Machine-learning estimates for materials that may not exist:

Within ML-DFT (r2SCAN), Ga and Co on each other's sites in Co2GaGe (Pmn21) (charge: 0) is found to have an E_f (close antisite pair) of 1.6 eV.
Ag and Fe on each other's sites in FeAg12 (Im-3) (charge: 0) was studied in ML-DFT (r2SCAN), where its E_f (close antisite pair) equals -0.1 eV.
Within ML-DFT (r2SCAN), one magnesium and one zinc atom with their lattice sites swapped in tetragonal ordered Mg0.25Zn0.75Se (I-42m, tetragonal) (charge: 0) is found to have an E_f (close antisite pair) of 0.0 eV.
One zinc and one platinum atom with their lattice sites swapped in rhombohedral Pt3Zn4 (R-3m, rhombohedral) (charge: 0) was studied in ML-DFT (r2SCAN), where its E_f (close antisite pair) equals 1.0 eV.
One platinum and one strontium atom with their lattice sites swapped in hexagonal Pt5Sr (P6/mmm, hexagonal) (charge: 0) was studied in ML-DFT (r2SCAN), where its E_f (close antisite pair) equals 4.8 eV.
Within ML-DFT (r2SCAN), one indium and one sulfur atom with their lattice sites swapped in orthorhombic InSY (Pnma, orthorhombic) (charge: 0) is found to have an E_f (close antisite pair) of 2.5 eV.
Ca and Ta on each other's sites in Ca4Ta2O9 (P21/c) (charge: 0) was studied in ML-DFT (r2SCAN), where its E_f (close antisite pair) equals 2.6 eV.
One carbon and one gallium atom with their lattice sites swapped in triclinic C16H12Ag2Ga8 (P-1, triclinic) (charge: 0) was studied in ML-r2SCAN+rVV10, where its E_f (close antisite pair) equals 2.9 eV.
Within ML-DFT (r2SCAN), one bismuth and one indium atom with their lattice sites swapped in monoclinic BiInO4 (C2/c, monoclinic) (charge: 0) is found to have an E_f (close antisite pair) of 0.8 eV.
Within ML-DFT (r2SCAN), one sulfur and one lithium atom with their lattice sites swapped in tetragonal AlHg2LiS4 (I-4, tetragonal) (charge: 0) is found to have an E_f (close antisite pair) of 3.1 eV.
One copper and one thallium atom with their lattice sites swapped in trigonal CuO2Tl (P3m1, trigonal) (charge: 0) was studied in ML-DFT (r2SCAN), where its E_f (close antisite pair) equals 0.7 eV.
One copper and one dysprosium atom with their lattice sites swapped in monoclinic Al8CuDy2O16 (P21/c, monoclinic) (charge: 0) was studied in ML-DFT (r2SCAN), where its E_f (close antisite pair) equals 2.3 eV.
Within ML-DFT (r2SCAN), one silicon and one actinium atom with their lattice sites swapped in hexagonal AcIr6Si4 (P-6m2, hexagonal) (charge: 0) is found to have an E_f (close antisite pair) of 5.0 eV.
Within ML-r2SCAN+rVV10, one thallium and one vanadium atom with their lattice sites swapped in orthorhombic CuSe4Tl2V (Cmc21, orthorhombic) (charge: 0) is found to have an E_f (close antisite pair) of 2.0 eV.
One iron and one zinc atom with their lattice sites swapped in tetragonal Fe2Rh9Zn (P4/mmm, tetragonal) (charge: 0) was studied in ML-DFT (r2SCAN), where its E_f (close antisite pair) equals -0.1 eV.
Within ML-r2SCAN+rVV10, Sn and Mn on each other's sites in Sn3MnS4 (P-4m2) (charge: 0) is found to have an E_f (close antisite pair) of 0.5 eV.